A fitted model's guesses for known or invented materials:

1. largely disordered NbPt on amorphous Al2O3 with 4.5 O/nm² between them: ML-r2SCAN (remark: a learned potential made the glass) unrelaxed work of separation 2.80 J/m²
2. MgTi4N6 in P-1: ML-r2SCAN ΔEf -1.60 eV/atom
3. indium(101)/gallium oxide (100) (β-gallia structure) interface: ML-r2SCAN+rVV10 with HSE06 band edges n-SBH 0.29 eV
4. V9S in P4/mmm, (001) surface: ML-r2SCAN+rVV10 electron work function 4.44 eV
5. GaAs/In0.375Al0.625As0.6875Sb0.3125 on GaSb(001): ML-HSE06 + spin-orbit coupling (remark: this method failed a lab check) VBO (GaAs − In0.375Al0.625As0.6875Sb0.3125) 0.28 eV
6. NH4HF2 in Pmna: ML-r2SCAN+rVV10 conduction-band effective mass 0.60 m0
7. Nb2CoNi4 in C2/m: ML-r2SCAN predicted bandgap energy 0.00 eV
8. ZrTa6In4Te9C3 in C2/m: ML-r2SCAN plasma energy 2.18 eV
9. Cs6Ba10Sr5F36 in P-1: ML-r2SCAN+rVV10 G 19.0 GPa
10. RaSrF5 in C2/c, (310) surface, from the bulk band edges: ML-r2SCAN ionization energy 7.75 eV
11. MgS1−xTex (x = 0.125)/Zn0.625Cd0.3125Mg0.0625Se on GaAs0.5Sb0.5(001): ML-HSE06 + spin-orbit coupling (remark: this method failed a lab check) CBO (Zn0.625Cd0.3125Mg0.0625Se − MgS0.875Te0.125) -0.91 eV
12. ScGaSn in Cmcm, (021) surface: ML-r2SCAN r2SCAN Ead(NH2) -0.85 eV
13. HfH3N4NaO2 in P2_1/c: ML-r2SCAN+rVV10 hole mass 3.09 m0
14. Sc3Fe2Co4B6 in Pm: ML-r2SCAN plasma energy 1.98 eV
15. Gd2Cr4O15 in P-1: ML-r2SCAN hole mass 17.1 m0
16. Pb3Cr2MoO9 in P6_3/mmc: ML-r2SCAN, quasi-harmonic to first order direction-averaged linear expansion coefficient αL(300 K) computed with the r2SCAN functional 9.0 10⁻⁶/K